Estimates for ideal, clean interfaces

## Fm-3m Co2MnGa(100) on P-3m1 Co2AlSi2(01-11)
estimated r²SCAN+rVV10 results
separation work: 4.1 J/m²

## B(01-12) (R-3m) with a Bi2Ru2O7(100) (Fd-3m) overlayer
estimated r²SCAN+rVV10 results
remark: this method failed a lab check: work of separation
separation work: 4.4 J/m²

## MgMoN2(0001) (P63/mmc) with a Ni3Si(100) (Pm-3m) overlayer
estimated r²SCAN+rVV10 results
remark: this method failed a lab check: work of separation
separation work: 2.5 J/m²

## BeSe(100) (F-43m) with a CaSb2O6(10-12) (P-31m) overlayer
estimated r²SCAN+rVV10 results
separation work: 2.1 J/m²

## WSi2(110) (I4/mmm) with a TaRu(111) (P4/mmm) overlayer
estimated r²SCAN+rVV10 results
separation work: 5.2 J/m²

## TaB(111) (Cmcm) with a ThRh3(100) (Pm-3m) overlayer
estimated r²SCAN+rVV10 results
separation work: 5.1 J/m²

## CuZn(110) deposited on TiSi2(111) (C54 structure)
estimated r²SCAN+rVV10 results
remark: this method has passed no lab check, and failed one on pairs that react
ideal work of separation (W_sep): 2.3 J/m²

## NbPd3(001) (I4/mmm) with a Pt(111) (Fm-3m) overlayer
estimated r²SCAN+rVV10 results
separation work: 5.4 J/m²

## Fm-3m Cu(110) on I4/m Nb5Se4(100)
estimated r²SCAN+rVV10 results
separation work: 1 J/m²

## Fm-3m PtIn2(110) on Fd-3m ZrW2(110)
estimated r²SCAN+rVV10 results
separation work: 3.4 J/m²

## Fe2B(101) (I4/mcm) with a Co2FeAl(100) (Fm-3m) overlayer
estimated r²SCAN+rVV10 results
separation work: 3.7 J/m²

## Na(110) on SiO2(100) (rutile structure)
estimated r²SCAN+rVV10 results
remark: this method failed a lab check: a work of adhesion's change between two substrates
ideal work of separation (W_sep): 0.7 J/m²